Surrogate-model predictions (not first-principles results).

| Formula | Symmetry | Case | Theory | ΔE_ads(OH) at the HSE06-D4 level [eV] |
|---|---|---|---|---|
| SiNGe | Fdd2 | (113) surface | an ML model of the study of adsorption in HSE06+D4 (starting from r2SCAN's structures) | -1.44 |